| compound | space group | system | theory | remark | result |
|---|---|---|---|---|---|
| monolayer arsenene on Zn(10-10) | - | - | ML-r2SCAN+rVV10 | - | unrelaxed W_sep 0.41 J m⁻² |
| trigonal TaAgF₆ | P-31c | - | ML-r2SCAN meta-GGA | - | electronic part of the relative permittivity (εel) 2.35 |
| trigonal MgEuLiF₆ | P-31c | - | ML-r2SCAN+U | - | ΔEf -3.77 eV/atom |
| a-HfO₂ covered by Os₃Ni | - | - | ML-r2SCAN meta-GGA | a learned potential made the glass | rigid work of separation 2.16 J m⁻² |
| tetragonal BeCdSr₁₄O₁₆ | P4/mmm | - | ML-r2SCANh | - | static k value 22.8 |
| Ir | Fm-3m | dilute Fe solute | ML-r2SCAN meta-GGA | - | enthalpy of dissolution of the solute from its elemental form -0.38 eV |
| Sc4AlBS2 | Imm2 | - | ML-r2SCAN meta-GGA | - | free-carrier plasma frequency 3.00 eV |
| Ca₂N/ML WS₂ | - | - | ML-r2SCAN+rVV10 with HSE06 band edges | this method failed a lab check | Schottky barrier to the conduction band 0.42 eV |
| Fm-3m KCl(110) on top of Pm-3m LaAlO₃(110), fit 2 | - | - | ML-r2SCAN+rVV10 with HSE06 band edges | - | valence band offset (film relative to the substrate) -1.10 eV |
| KCaF3 | Pnma | S on F's site | ML-HSE06 hybrid DFT | further charges may be stable | acceptor level (-1/0) above Ev 4.99 eV |
| AuIn₂/Si(111) Schottky junction | - | - | ML-r2SCAN meta-GGA | - | interfacial energy σ 0.77 J m⁻² |
| monoclinic NaCs₂AsO₄ | P2₁/m | - | ML-r2SCAN meta-GGA | - | isotopically pure average lattice thermal conductivity at room temperature (r2SCAN, BTE) 0.91 W/(m K) |
| orthorhombic LaBO₂Se | Cmc2₁ | point defect Va_Se, under the most favorable growth conditions for the defect | ML-r2SCAN with HSE06 band edges | further charges may be stable | formation energy ΔEf with the Fermi level at the center of the bandgap 2.72 eV |
| monoclinic VGe₄S₂O₁₀ | Pm | - | ML-r2SCAN+U | - | ΔEf -1.61 eV/atom |
| tetragonal CuLiO₂ | I4/m | - | ML-r2SCAN+U | - | ΔEf -1.20 eV/atom |
| MgGa₂/Ge(110) Schottky junction | - | - | ML-r2SCAN meta-GGA | - | interfacial energy σ 0.57 J m⁻² |